InP₃Br₉Cl₃ displays an ML-estimated melting point of 271 K.